Sample: Ni2OTa2Y. Known ML-estimated elastic stiffness constant C13: 74 GPa.